Machine-learning estimates, not calculations

Pd2Si(10-10) (P-62m) deposited on CoSn2(100) (I4/mcm) by ML-estimated r2SCAN+rVV10 => separation work 2.26 J m⁻²
Pnnm CaCl2(010) on F-43m CdSe(100) by ML-estimated r2SCAN+rVV10 => separation work 0.58 J m⁻²